Calculated results with some random noise added

Substitutional La on the Hf site directly beside an interstitial F atom in monoclinic HfO2 [P21/c] was studied in approximate HSE06 (remark: the host may rearrange around La_Hf–F_i(0); the host may rearrange around F_i(0); F_i can rearrange into a lower defect), where its binding energy (positive if they attract) (between neutral defects) equals 2.49 eV.